Machine-learning estimates, not calculations

[ML-predicted r2SCAN+rVV10] rhombohedral GaGeTe(0001) on top of orthorhombic BaZnOS(011): ideal work of separation (W_sep) = 0.36 J/m²
[ML-predicted r2SCAN+rVV10] orthorhombic CaB2O4(001) on top of cubic Rb2SnCl6(110): ideal work of separation (W_sep) = 0.24 J/m²
[ML-predicted r2SCAN+rVV10] hexagonal Co(0001) on top of cubic PbS(111) (remark: this method failed a lab check: work of separation): ideal work of separation (W_sep) = 0.7 J/m²
[ML-predicted r2SCAN+rVV10] Ce(111) on a KCl(001) substrate (remark: this method failed a lab check: a work of adhesion's change between two substrates): separation work = 0.48 J/m²
[ML-predicted r2SCAN+rVV10] cubic GaSb(111)A on top of cubic Mg2Sn(111): ideal work of separation (W_sep) = 0.94 J/m²
[ML-predicted r2SCAN+rVV10] hexagonal Ru7B3(0001) on top of W(111) [Pm-3n]: ideal work of separation (W_sep) = 6.82 J/m²
[ML-predicted r2SCAN+rVV10] hexagonal ZrTe(10-10) on top of cubic Pb(100): ideal work of separation (W_sep) = 0.53 J/m²
[ML-predicted r2SCAN+rVV10] cubic LaS(100) on top of hexagonal MgB2(10-10): ideal work of separation (W_sep) = 2.1 J/m²
[ML-predicted r2SCAN+rVV10] cubic VH2(110) on top of cubic Ir(111): ideal work of separation (W_sep) = 4.3 J/m²
[ML-predicted r2SCAN+rVV10] cubic ZrRu(100) on top of tetragonal PdS(100) (remark: this method failed a lab check: work of separation): ideal work of separation (W_sep) = 4.16 J/m²
[ML-predicted r2SCAN+rVV10] cubic LuPd(111) on top of trigonal TiTe2(0001): ideal work of separation (W_sep) = 1.57 J/m²
[ML-predicted r2SCAN+rVV10] tetragonal TiAl3(101) on top of tetragonal Nb5Ge3(110): ideal work of separation (W_sep) = 4.08 J/m²
[ML-predicted r2SCAN+rVV10] hexagonal Er(0001) on top of TiSi2(010) [Cmcm]: ideal work of separation (W_sep) = 3.68 J/m²